Estimates from a network trained on simulations for possibly hypothetical materials:

| formula | symmetry | system | method | remark | ionization potential [eV] |
|---|---|---|---|---|---|
| SmZnPO | P4/nmm | (102) surface | ML-r2SCAN+rVV10 | 4f levels left out | 4.0 |